Learned estimates of DFT results for real and hypothetical materials (not first-principles results)

| Crystal | Space group | System | Functional | Remark | Result |
|---|---|---|---|---|---|
| RuAl (111) deposited on Li<sub>3</sub>P (0001) | - | - | ML-r²SCAN+rVV10 with HSE06 band edges | this method failed a lab check | Schottky barrier Φ<sub>n</sub> -0.1 eV |
| a-Ta<sub>0.9</sub>Nd<sub>0.1</sub>O<sub>2.4</sub>/GaN | - | - | ML-r²SCAN with hybrid band edges | a learned potential made the glass; this method failed a lab check; 4f levels left out | conduction band offset (Ta<sub>0.9</sub>Nd<sub>0.1</sub>O<sub>2.4</sub> relative to GaN) 1.4 eV |
| orthorhombic SnAuV<sub>6</sub> | Amm2, orthorhombic | (011) surface plane | ML-r²SCAN | - | work function φ 4.1 eV |
| W (110) on a SrMoO<sub>4</sub> (001) substrate | - | - | ML-r²SCAN+rVV10 with HSE06 band edges | - | Schottky barrier Φ<sub>n</sub> 0.8 eV |